Nb₂RaCs₂O₇ in C2/m, no. 12 by ML-DFT-r2SCAN => hole eff. mass 3.8 m₀
NiMg₆CdO₈ in P1, no. 1 by ML-r2SCAN+U => hole eff. mass 2.78 m₀
Nb₆PbCs₂Cl₁₈ in R3̄, no. 148 by ML-r2SCAN+rVV10 => hole eff. mass 6.6 m₀
BiS₂O₇ in P1, no. 1 by ML-DFT-r2SCAN => hole eff. mass 5.9 m₀
TiNpCa₂F₁₂ in Pnma, no. 62 by ML-DFT-r2SCAN => hole eff. mass 48 m₀
K2Rb2Li3SnBr9 in P1 by ML-r2SCAN+rVV10 => hole eff. mass 3.9 m₀
CuAl2(V2O7)2 in P3m1 by ML-DFT-r2SCAN => hole eff. mass 12.2 m₀
ZnNaCsS₂ in C2/c, no. 15 by ML-r2SCAN+rVV10 => hole eff. mass 2.07 m₀
Rb₅SiS₅H in C2/m, no. 12 by ML-DFT-r2SCAN => hole eff. mass 8.7 m₀
AlGa₃Sb₄ in P4̄3m, no. 215 by ML-r2SCAN+rVV10 => hole eff. mass 0.308 m₀
VMnNaO₄ in P1̄, no. 2 by ML-r2SCAN+U => hole eff. mass 8.5 m₀
Eu₂IBr₃ in P6₃mc, no. 186 by ML-r2SCAN+rVV10 => hole eff. mass 27.4 m₀
CuNa₂CsBr₄ in Cmcm, no. 63 by ML-r2SCAN+rVV10 => hole eff. mass 4.7 m₀
PtNi₂Rb₂S₄ in Fmmm, no. 69 by ML-DFT-r2SCAN => hole eff. mass 3.4 m₀
AuZn₂YO₄ in P3̄m1, no. 164 by ML-HSE06 with spin-orbit coupling where it matters, averaged at 300 K, over all directions => average hole effective mass (HSE06) 1.24 m₀
RbRh5S8 in C2/m by ML-DFT-r2SCAN => hole eff. mass 1.76 m₀
BiCs₂F₅ in Pnma, no. 62 by ML-DFT-r2SCAN => hole eff. mass 7.2 m₀
AcKSiSe₄ in P2₁/m, no. 11 by ML-r2SCAN+rVV10 => hole eff. mass 0.78 m₀
WInBiO₆ in P3̄1c, no. 163 by ML-DFT-r2SCAN => hole eff. mass 0.55 m₀
Pb₃Na₂Br₈ in C2/m, no. 12 by ML-r2SCAN+rVV10 => hole eff. mass 1.77 m₀
PuCs₂I₄Cl₁₃ in P1, no. 1 by ML-r2SCAN+rVV10 => hole eff. mass 9.2 m₀
C₆H₁₂Cl₂N₄NiO₂ in P2₁/c, no. 14 by ML-r2SCAN+rVV10 => hole eff. mass 10.3 m₀
BiFe₃As₂At₃O₆ in P3̄, no. 147 by ML-DFT-r2SCAN => hole eff. mass 2.18 m₀
KYMg4Se4S2 in P-3m1 by ML-DFT-r2SCAN => hole eff. mass 1.04 m₀
Re3Se4F in P-1 by ML-r2SCAN+rVV10 => hole eff. mass 1.90 m₀
Mn₅Ag₂O₁₀ in P1̄, no. 2 by ML-r2SCAN+U => hole eff. mass 3.3 m₀
Ga₂PdB₄O₁₀ in P2₁/c, no. 14 by ML-r2SCAN+U => hole eff. mass 7.8 m₀
ZnRaCaP₂ in Cmc2₁, no. 36 by ML-r2SCAN+rVV10 => hole eff. mass 0.47 m₀
(PH₄)₂CrF₅·6H₂O in P3̄c1, no. 165 by ML-r2SCAN+U+rVV10 => hole eff. mass 20.8 m₀
B₈H₁₀F₃As₃O₄ in P1, no. 1 by ML-r2SCAN+rVV10 => hole eff. mass 2.83 m₀
C12H17NOZn in P-1 by ML-r2SCAN+rVV10 => hole eff. mass 7.6 m₀
ScBeKS₃ in Cmcm, no. 63 by ML-DFT-r2SCAN => hole eff. mass 0.71 m₀